Estimated by a model fitted to DFT

Within ML-predicted r2SCAN+rVV10, TiAlN2(001) [P4/mmm] [rock salt (100)] on top of InAs(100) [F-43m] (remark: this method failed a lab check: work of separation) is found to have a work per unit area to separate the interface into two free surfaces of 1.4 J/m^2. Within ML-predicted r2SCAN+rVV10, W(111) [Im-3m] on top of KrF2(101) [I4/mmm] (remark: this method failed a lab check: work of separation) is found to have a work per unit area to separate the interface into two free surfaces of 5.4 J/m^2. PtTe(0001) [R-3m] on top of PrH2(110) [Fm-3m] was studied in ML-predicted r2SCAN+rVV10, where its work per unit area to separate the interface into two free surfaces equals 1.2 J/m^2. Within ML-predicted r2SCAN+rVV10, Al(111) on La2SiO5(−101) (X1 oxyorthosilicate structure) (remark: this method failed a lab check: a work of adhesion's change between two substrates) is found to have a reversible work per unit area to separate the interface into two free surfaces of 1 J/m^2. Within ML-predicted r2SCAN+rVV10, P-6m2 LiPd(10-10) on Cmc21 Ag2GeS3(100) (remark: this method failed a lab check: work of separation) is found to have a work per unit area to separate the interface into two free surfaces of 1.4 J/m^2. FePd(101) [P4/mmm] on top of LaS(100) [Fm-3m] was studied in ML-predicted r2SCAN+rVV10, where its work per unit area to separate the interface into two free surfaces equals 1.9 J/m^2. Within ML-predicted r2SCAN+rVV10, ScSb(100) [Fm-3m] on top of WN(10-10) [P-6m2] is found to have a work per unit area to separate the interface into two free surfaces of 1 J/m^2. Within ML-predicted r2SCAN+rVV10, Ti3AlC(100) [Pm-3m] on top of Ag2SO4(001) [Fddd] (remark: this method failed a lab check: work of separation) is found to have a work per unit area to separate the interface into two free surfaces of 2.3 J/m^2. Within ML-predicted r2SCAN+rVV10, InTe(111) [Fm-3m] on top of V2GaC(0001) [P63/mmc] is found to have a work per unit area to separate the interface into two free surfaces of 2.6 J/m^2. ZrSe2(0001) [P-3m1] on top of AgScSe2(0001) [P-3m1] was studied in ML-predicted r2SCAN+rVV10, where its work per unit area to separate the interface into two free surfaces equals 0.7 J/m^2. Mo3Ge(110) [Pm-3n] on top of V2C(110) [Pbcn] was studied in ML-predicted r2SCAN+rVV10, where its work per unit area to separate the interface into two free surfaces equals 6.4 J/m^2. Within ML-predicted r2SCAN+rVV10, ThN(110) [Fm-3m] on top of Nb5Si3(101) [I4/mcm] is found to have a work per unit area to separate the interface into two free surfaces of 3.2 J/m^2. Within ML-predicted r2SCAN+rVV10, Zr3Te(101) [I-4] on top of BiTi8O7(010) [Cmmm] is found to have a work per unit area to separate the interface into two free surfaces of 1.8 J/m^2. Within ML-predicted r2SCAN+rVV10, TaSi2(10-11) [P6422] on top of La2O2Te(101) [I4/mmm] (remark: this method failed a lab check: work of separation) is found to have a work per unit area to separate the interface into two free surfaces of 0.9 J/m^2. P42/n Hf3Ge(100) on Fm-3m RbI(100) was studied in ML-predicted r2SCAN+rVV10 (remark: this method failed a lab check: work of separation), where its work per unit area to separate the interface into two free surfaces equals 0.6 J/m^2. Within ML-predicted r2SCAN+rVV10, the Zn(0001)/WC-terminated W2C(110) interface (remark: this method has passed no lab check, and failed one on pairs that react) is found to have a reversible work per unit area to separate the interface into two free surfaces of 2.7 J/m^2. Within ML-predicted r2SCAN+rVV10, HfO2(100) [P42/nmc] on top of Sr2GeSe4(100) [Ama2] is found to have a work per unit area to separate the interface into two free surfaces of 0.9 J/m^2. Within ML-predicted r2SCAN+rVV10, BaSnO3(100) [Pm-3m] on top of SrZn2P2(10-11) [P-3m1] is found to have a work per unit area to separate the interface into two free surfaces of 1.4 J/m^2. Within ML-predicted r2SCAN+rVV10, MnPd(001) [P4/mmm] on top of InP(100) [F-43m] (remark: this method failed a lab check: work of separation) is found to have a work per unit area to separate the interface into two free surfaces of 2.4 J/m^2. Mn5Ge3(10-10) [P63/mcm] on top of TaAs(001) [I41md] was studied in ML-predicted r2SCAN+rVV10, where its work per unit area to separate the interface into two free surfaces equals 3.8 J/m^2. Within ML-predicted r2SCAN+rVV10, IrGe(001) [Pnma] on top of NbP(001) [I41md] is found to have a work per unit area to separate the interface into two free surfaces of 3.8 J/m^2. Within ML-predicted r2SCAN+rVV10, Ta2C(0001) [P-3m1] on top of Cu3Sn(100) [Pmmn] is found to have a work per unit area to separate the interface into two free surfaces of 3.9 J/m^2. Within ML-predicted r2SCAN+rVV10, V3S(100) [I-42m] on top of MnAs(10-10) [P63/mmc] is found to have a work per unit area to separate the interface into two free surfaces of 2.5 J/m^2. P-31m Ta2N(11-2-1) on I-4 InPS4(100) was studied in ML-predicted r2SCAN+rVV10 (remark: this method failed a lab check: work of separation), where its work per unit area to separate the interface into two free surfaces equals 2.1 J/m^2. I4/m Ti5Se4(110) on Cmcm VB(111) was studied in ML-predicted r2SCAN+rVV10, where its work per unit area to separate the interface into two free surfaces equals 2.1 J/m^2. HgF2(111) [Fm-3m] on top of Al5C3N(0001) [P63/mmc] was studied in ML-predicted r2SCAN+rVV10, where its work per unit area to separate the interface into two free surfaces equals 2 J/m^2. Within ML-predicted r2SCAN+rVV10, Pd(100) [Fm-3m] on top of RuAl(111) [Pm-3m] is found to have a work per unit area to separate the interface into two free surfaces of 4.4 J/m^2. Within ML-predicted r2SCAN+rVV10, Ca(110) [Fm-3m] on top of CrN(100) [Fm-3m] (remark: this method failed a lab check: work of separation) is found to have a work per unit area to separate the interface into two free surfaces of 1.6 J/m^2. Within ML-predicted r2SCAN+rVV10, Zr5Si3(10-10) [P63/mcm] on top of SrNbO3(010) [Pnma] is found to have a work per unit area to separate the interface into two free surfaces of 3 J/m^2. HfSi(001) [Pnma] on top of Al2O3(01-12) [R-3c] was studied in ML-predicted r2SCAN+rVV10 (remark: this method failed a lab check: work of separation), where its work per unit area to separate the interface into two free surfaces equals 1 J/m^2. Within ML-predicted r2SCAN+rVV10, P-3m1 MgCl2(0001) on P-3m1 BaMg2P2(0001) is found to have a work per unit area to separate the interface into two free surfaces of 0.2 J/m^2. YPt2(110) [Fd-3m] on top of ZrB2(10-11) [P6/mmm] was studied in ML-predicted r2SCAN+rVV10, where its work per unit area to separate the interface into two free surfaces equals 3.6 J/m^2.